Predictions of a model fitted to DFT for real and hypothetical materials

When amorphous Ta71As23La6 oxide is calculated with ML-HSE06 (remark: a learned potential made the glass), the estimated band gap including tail states is 4.6 eV. We ran ML-r2SCAN on tetragonal copper magnesium tin selenide [I4̄2m, tetragonal] (for T = 300 K) and found that its monoisotopic lattice thermal conductivity is 5 W/m·K. We ran ML-r2SCAN on SrLa3YSi2O11 [Pc] (temperature: 300) and found that its Tr(κL)/3 of the isotopically pure material at 300 K (BTE, r2SCAN functional) is 1.6 W/m·K. When OsP₂ (101)/ZnGa₂S₄ (100) is calculated with ML-r2SCAN+rVV10 (remark: this method failed a lab check), the interfacial work of separation is 1.1 J m-2. We ran ML-r2SCAN+rVV10 on the (012) face of monoclinic ZrTeSeO [P2₁/m, monoclinic] and found that its surface energy γ is 0.4 J m-2. When the (001) surface of Y2ZrCrCdO9 [P21] is calculated with ML-r2SCAN, the ionization potential (IP) is 7.0 eV. When an Al₀.₅₆₂₅Ga₀.₄₃₇₅As₀.₄₃₇₅P₀.₅₆₂₅/AlₓGa₁₋ₓAs (x = 0.1875) heterostructure (substrate: GaAs(001)) is calculated with ML-HSE06 + SOC (remark: this method failed a lab check), the valence band offset Ev(first layer) − Ev(second layer) is -0.4 eV. We ran ML-r2SCAN on HfTi2N3 [P63mc] and found that its B0 is 276 GPa. When orthorhombic LiInSnO₄ [Imma, orthorhombic] is calculated with ML-r2SCAN+rVV10, the hole mass is 2.7 m₀. When orthorhombic AgCuVO₄ [Imma, orthorhombic] is calculated with ML-r2SCAN and HSE06, the static dielectric constant is 13. When tetragonal AgAlSiO₄ [I4̄, tetragonal] is calculated with ML-r2SCAN, the B0 is 88 GPa. We ran ML-r2SCAN+rVV10 with HSE06 band edges on a film of Li₂S (110) on cubic CdSe (100) and found that its valence band offset Ev(film) − Ev(substrate) is -0.8 eV.